Throughout this document, values are a machine-learned model's estimates of what the named functional would produce, not calculations or measurements. Some random noise has been added.

Estimated r2SCAN+rVV10 predicts the relaxed adhesion energy (work per area to split the interface, minimized over which surface keeps the impurity) for In(101)/C-ended W2C(110) (ζ-Fe2N structure) with 2.5 O atoms per square nanometre between film and substrate (remark: this method has passed no lab check, and failed one on pairs that react) to be 1.40 J/m².
We consider Mg(0001) bonded to W-ended WC(0001) (tungsten carbide structure) with S at a dose of 9.1e14 cm^-2 in between (remark: not checked against measurements), for which the estimated r2SCAN work of adhesion (energy per area to part the interface into relaxed surfaces, leaving the impurity where the energy is lower) is 0.4 J/m².
For the Ag(111)/α-MoB-type WB(112) interface after the addition of 4.3 atoms/nm² of Cl (remark: not checked against measurements), the estimated r2SCAN relaxed interfacial work of separation is 0.5 J/m².
Q: What is the estimated r2SCAN work of separation (relaxed, with the impurity staying on whichever surface gives the lower energy) for TiN(001) in contact with NiSi2(110) (fluorite structure) across an interface containing H at 0.28 monolayer coverage (remark: not checked against measurements)? A: 0.30 J/m².
The work of separation after relaxation obtained with estimated r2SCAN+rVV10 for Sr(111) on N-ended ε-Fe2N-type Ta2N(-12-11) with 11.8 S atoms per square nanometre between them (remark: this method has passed no lab check, and failed one on pairs that react) is 1.2 J/m².
This section concerns rock salt-type TiN(001) covered first with Ti at a coverage of 0.89 ML and then with Pd(001) (remark: this method has passed no lab check, and failed one on pairs that react), whose relaxed separation work in estimated r2SCAN+rVV10 is 4.1 J/m².
Entry for the interface between Bi(0001) and rock salt-type VC(001) containing 10.7 atoms of Mn per square nanometre (remark: not checked against measurements): estimated r2SCAN relaxed separation work (lower of the values for leaving the impurity on the film or on the substrate) = 2.06 J/m².
Entry for Au(001) on O-ended delafossite-type PtCoO2(0001) with 4.9 atoms of C per square nanometre between them (remark: not checked against measurements): estimated r2SCAN relaxed work of adhesion = about 1.20 J/m2.
For a system consisting of Ta(110) in contact with MoSi2(001) (molybdenum disilicide structure) across an interface containing N at an areal density of 12.0 nm^-2 (remark: this method has passed no lab check, and failed one on pairs that react), the estimated r2SCAN+rVV10 interfacial work of separation (both surfaces relaxed, impurity retained by the one that binds it more strongly) is about 1.5 J/m².
For a film of Sn(100) on delafossite-type PdCoO2(01-12) with B impurities at 6.8e14 cm⁻² at the interface (remark: this method has passed no lab check, and failed one on pairs that react), estimated r2SCAN+rVV10 gives the relaxed work of separation (cost per unit area of detaching the film, with the impurity on the more favourable face) as about 1.06 J/m2.
For an interface holding 7.7 atoms of B per square nanometre between Rh(001) and B-ended NbB2(0001) (aluminium diboride structure) (remark: not checked against measurements), the relaxed work of separation (impurity left on the energetically preferred surface) at the estimated r2SCAN level of theory is about 2.3 J/m².
For K(110) on C-ended ζ-Fe2N-type W2C(110) with 3.3e14 atoms/cm² of F trapped beneath the film (remark: this method has passed no lab check, and failed one on pairs that react), the film-substrate work of separation (including relaxation, with the impurity remaining on the surface where it is more stable) at the estimated r2SCAN+rVV10 level of theory is 1.31 J/m².
